an ML model of the study of adsorption in HSE06+D4 (starting from r2SCAN's structures) predicts that ScNbSn(1 1 0) (space group #139) has an adsorption energy of H by HSE06+D4 of -1.27 eV.
ML-RPBE predicts that the (10-14) surface of TaMnRu2 (space group R-3m) has an adsorption energy of OH by RPBE of -1.18 eV.